Calculated results with some random noise added

Formula & Space group & Case & Theory & Remark & Result \\
\hline
monoclinic HfO2 & P21/c & Ti on Hf's site next to interstitial O & approximate DFT-HSE06 & - & (+2/+1) CTL below the CBM 4.57 eV \\
4H-SiC & - & $\mathrm{Mg_{Si}}$–$\mathrm{Mg_{Si}}$ pair & approximate DFT-HSE06 & Mg_Si–Mg_Si(-4) may not be converged; Mg_Si–Mg_Si can rearrange into a lower defect & binding energy of the complex for $\mathrm{Mg_{Si}}^{-2}$ + $\mathrm{Mg_{Si}}^{-2}$ ⇌ ($\mathrm{Mg_{Si}}$-$\mathrm{Mg_{Si}}$)$^{-4}$ (energy cost of separating the pair) -2.04 eV \\
α-quartz SiO2 & P3221 & Al on Si's site next to interstitial Li & approximate DFT-HSE06 & some electrons of Al_Si–Li_i(-2) may be the host's own; the host may rearrange around Li_i(-1) & binding energy of the complex for n-type limit, E$_{F}$ = E$_{c}$ (energy cost of separating the pair) -0.29 eV \\